Output of a DFT surrogate (not simulated directly):

compound, symmetry, functional, remark, result
BaZn2Y2N4, P4/m, ML-DFT (r2SCAN), -, formation energy -1.04 eV per atom
crystalline W3TaC4 on amorphous ZrO2 with 7 O/nm² between them, -, ML-DFT (r2SCAN), a learned potential made the glass, unrelaxed work of separation 2.73 J/m²